Machine-learning estimates, not calculations

4H-SiC (P63mc), nearest-neighbor pair of a silicon vacancy and yttrium at a carbon site
functional: ML-estimated HSE06
binding energy of the pair in charge state -1: 5.21 eV

α-quartz SiO2, Nb_Si-Re_Si complex
functional: surrogate HSE06
binding energy of the 0 complex: 1.05 eV

rock-salt MgO, Te on O's site next to interstitial Mg
functional: ML-predicted HSE06
charge-conserving binding energy for Te_O(0) + Mg_i(0) → Te_O–Mg_i(0): 0.8 eV

monoclinic HfO2, nearest-neighbor pair of molybdenum in place of one hafnium atom and carbon substituting for hafnium
functional: ML-HSE06
complex binding energy for total charge +2: 0.97 eV

diamond cubic Si, nearest-neighbour pair of an extra H atom between lattice sites and the Mg-on-Si substitution
functional: ML-HSE06
binding energy (positive if they attract) (Fermi level at the conduction band's bottom): 1.07 eV

wurtzite GaN, single Na interstitial in the first coordination shell of Ni at an interstitial site
functional: ML-HSE06
E_B (neutral): 0.18 eV

β-Ga2O3, Mo on Ga's site next to Ti on Ga's site
functional: ML-predicted HSE06
binding energy (positive if they attract) (Fermi level at the host's own trapped hole's level): -1 eV

monoclinic ZrO2, C at a Zr site paired with substitutional Mo on the Zr sublattice
functional: ML-HSE06
fixed-charge binding energy (q = +1): 0.63 eV

α-quartz GeO2 (P3121), 1NN complex of the Ge vacancy with C on the O sublattice
functional: surrogate HSE06
binding energy (positive if they attract) (between neutral defects): 5.82 eV

Hf0.5Zr0.5O2 in hafnia's polar orthorhombic form, with Hf and Zr in alternate (001) planes, F_O-Mg_Zr pair
functional: ML-HSE06
fixed-charge binding energy (q = +1): 0.68 eV

InGaZnO4 (P2/m), Lu on Zn's site next to interstitial vanadium (V, which isn't a vacancy), an ordered alloy
functional: ML-predicted HSE06
pairing energy (energy released on pairing) for Lu$_{\mathrm{Zn}}$[+] + vanadium$_{\mathrm{i}}$[3+] -> (Lu$_{\mathrm{Zn}}$-vanadium$_{\mathrm{i}}$)[4+]: -1.02 eV

α-Al2O3, tin replacing an aluminum atom next to a copper interstitial
functional: ML-HSE06
binding energy in the neutral charge state: 3.14 eV

hafnon, HfSiO4, Ti occupying one Si site as a nearest neighbour of one C atom in place of a host Si atom
functional: ML-estimated HSE06
binding energy for C_Si(+2) + Ti_Si(0) → C_Si–Ti_Si(+2): 0.38 eV

zinc-blende GaSb, Li_Ga-Mo_Ga complex
functional: surrogate HSE06
binding energy of the 0 complex: 0.44 eV

rutile SnO2, Be substituting for Sn and the N_O substitutional defect side by side
functional: ML-predicted HSE06
association energy for Be_Sn(0) + N_O(+3) → Be_Sn–N_O(+3): 4.43 eV

wurtzite ZnO (P63mc), N on O's site next to interstitial C
functional: estimated HSE06
fixed-charge binding energy (q = +1): 2.47 eV

SiGe, ordered as zinc blende (the real alloy is random), complex of an I_Si substitution and the Ge vacancy
functional: surrogate HSE06
reaction energy gain for I_Si(+1) + v_Ge(0) → I_Si–v_Ge(+1): 2.9 eV

wurtzite AlN (P63mc), first-neighbour pair formed by As at a site normally held by N and a single N vacancy
functional: ML-estimated HSE06
stabilization energy of the pair in As_N(+1) + v_N(+2) → As_N–v_N(+3): 0.44 eV

zinc-blende GaAs (F-43m), nearest-neighbour pair of Al substituting for Ga and an interstitial Li atom
functional: ML-estimated HSE06
binding energy (positive if they attract) (Fermi level at mid-gap): -0.06 eV

Cu2O (Pn-3m), nearest-neighbour pair of a single Li interstitial and Cl on the O sublattice
functional: surrogate HSE06
binding energy associated with Cl_O(-1) + Li_i(+1) → Cl_O–Li_i(0): 0.75 eV

zinc-blende BAs, 1NN complex of one Ti atom in place of a host B atom with a single Si atom replacing B
functional: ML-predicted HSE06
binding energy (attraction positive) for Si_B(+1) + Ti_B(+1) → Si_B–Ti_B(+2): -0.34 eV

bixbyite In2O3, complex of a Li_In substitution and strontium on the indium site
functional: surrogate HSE06
fixed-charge binding energy (q = -1): 0.95 eV

zinc-blende CdTe (F-43m), Be atom occupying a Cd site paired with Cl in place of one Te atom
functional: ML-HSE06
binding energy (positive if they attract) (between neutral defects): -0.03 eV

zinc-blende InP (F-43m), 1NN complex of the Sc_In substitutional defect with the P vacancy
functional: ML-estimated HSE06
complex binding energy, Sc_In(0) + v_P(+1) → Sc_In–v_P(+1): 0.15 eV

cubic Y2O3 (Ia-3), Na_Y-P_Y complex
functional: ML-estimated HSE06
binding energy at E_F = the conduction band's bottom: -1.11 eV

2H-WSe2 (P63/mmc), Li_W-Na_i pair
functional: ML-predicted HSE06
fixed-charge binding energy (q = -3): 1.74 eV

anatase (TiO2), vanadium in an interstitial position paired with fluorine in an interstitial position
functional: surrogate hybrid DFT (HSE06)
binding energy (positive if they attract) (F_i(-1) + vanadium_i(+3) → F_i–vanadium_i(+2)): 0.49 eV

β-Si3N4, complex of substitutional S on the N sublattice and Zr on the Si site
functional: estimated HSE06
complex binding energy, S_N(+1) + Zr_Si(-1) → S_N–Zr_Si(0): 1.26 eV

2H-WS2, single Si atom replacing W as a nearest neighbour of one Be atom in an interstitial position
functional: ML-HSE06
binding energy in the neutral charge state: 3.57 eV

rhombohedral LaAlO3 (R-3c), Ca_La substitution paired with an extra, interstitial Be atom
functional: ML-estimated HSE06
binding energy evaluated at mid-gap: 0.75 eV

tetragonal SrTiO3, complex of substitutional manganese on the titanium sublattice and a phosphorus atom occupying a titanium site
functional: estimated HSE06
binding energy of the complex formed via Mn_Ti(+2) + P_Ti(+1) → Mn_Ti–P_Ti(+3): 0.08 eV